# Predictions of a model fitted to DFT for possibly hypothetical materials

Zr2AuAl (space group P42/mmc) by ML-r²SCAN => E_form -0.5 eV/atom
amorphous SiMgON (27.3 at.% Si, 11.7 at.% Mg, 50 at.% O and 11 at.% N) by ML-r²SCAN (remark: a learned potential made the glass) => energy of formation per atom -2.5 eV/atom
amorphous boron aluminum magnesium oxide (B0.64Al0.26Mg0.1O1.45) by ML-r²SCAN+rVV10 (remark: a learned potential made the glass) => dens. 2.3 g/cm^3
C16H18FPdO2 (space group C2) by ML-r²SCAN+rVV10 => electron band mass 11 mₑ
tetragonal In2AlSb3 (space group I-4m2, tetragonal) by ML-r²SCAN, quasi-harmonic to first order => r²SCAN orientation-averaged coefficient of linear thermal expansion at 300 K 6 ppm/K
triclinic Nb2Cu9AsS12 (space group P-1, triclinic), (010)-oriented surface, from the bulk band edges by ML-r²SCAN+rVV10 => ionization potential (IP) 5.5 eV
triclinic KMo2N7O6 (space group P-1, triclinic) by ML-r²SCAN => electron band mass 11 mₑ
triclinic C14H13N3O4S2 (space group P-1, triclinic) by ML-r²SCAN+rVV10 => electron band mass 8 mₑ
Fm-3m RbI(110) covered by I4/mmm WSi2(001), coincidence cell 4 by ML-r²SCAN+rVV10 with HSE06 band edges (remark: this method failed a lab check) => Schottky barrier to the conduction band 2.3 eV
R-3c NaNO3(0001)/R-3c IrF3(0001) heterojunction by ML-r²SCAN+rVV10 with HSE06 band edges => valence band offset ΔE_v (positive if lower in IrF3) -2.2 eV
Li4Sn3S8 (space group R-3m) by ML-DD-RSH-CAM with spin-orbit coupling => predicted bandgap 2.5 eV
amorphous Sb36Ge12Te52 by ML-r²SCAN+rVV10 (remark: a learned potential made the glass) => ΔE_form 0.0 eV/atom
SrSnSiO5 (space group C2/c) by ML-r²SCAN => predicted bandgap 4.0 eV
amorphous P-Si-H (28 at.% Si and 15 at.% H, balance P, ρ = 1.859 g/cm³) by ML-r²SCAN+rVV10 (remark: a learned potential made the glass) => ΔE_form 0.1 eV/atom
cubic Ti2MnGe2IrPt (space group F-43m, cubic) by ML-r²SCAN => E_form -0.7 eV/atom
amorphous yttrium hafnium germanium scandium oxide (Y0.28Hf0.28Ge0.24Sc0.2O1.76) by ML-r²SCAN+rVV10 (remark: a learned potential made the glass) => E-modulus 118 GPa